Estimates, from a fitted model

# ML-estimated Young's modulus E [gigapascals]; ML-estimated bulk modulus [GPa]; ML-estimated Debye temperature [K]; ML-estimated indentation hardness [GPa]
Nb0.1Mn2.9 is 193 130 427 7.1
Ta0.32Nb0.68C is 489 310 701 17
Pd0.95Rh0.05 is 138 190 279 0.79
Ba0.92Ni4Sb9.61Sn2.39 [Im-3, no. 204] is 106 77 252 4.7
Mn3OSi is 184 130 456 7.9
Co0.9P0.1 is 218 190 434 5.4
Ag2S0.9Se0.1 is 28.1 60 146 0.39
CNiTi3 is 224 170 511 10
KSe4SiSm is 34.0 25 187 2.1
Ti0.45Hf0.55B2 is 561 250 856 22
As3Cr3Hf2 is 170 130 348 4.8
Cu2Ga0.06Ge0.94Te3 [Imm2, no. 44] is 52 47 211 2.3
NbO0.0784N0.9016 is 385 280 459 18
Hf0.98Sc0.02C0.97 is 442 240 568 28
La2Fe2Si2C is 143 100 356 7.3
Ta0.33Fe0.335Al0.3015Ga0.0335 is 247 200 395 12
Hf0.52Nb0.48B2 is 558 270 757 19
Co2Sb8Yb [Pbam, no. 55] is 116 90 260 4.4
GdF2 is 90 80 302 4.3
Mo9.31Fe3.69 [R-3m, no. 166] is 283 250 425 10
CTa2Zr is 246 200 346 9
Bi0.0667Er0.6003Tb0.667Lu0.667Ge2O7 is 149 150 409 8
CeErSe3 is 80 72 228 2.6